# ML estimates for possibly hypothetical materials

[ML-r2SCAN+rVV10] SrRuO3 (100) on a Ni3Sn4 (100) substrate, fit 3 (remark: this method failed a lab check): work of separation = 2.08 J/m^2
[ML-r2SCAN+rVV10] C2/m Ni3Sn4(001) on Pnma GeSe(100) (remark: this method failed a lab check): work of separation = 0.82 J/m^2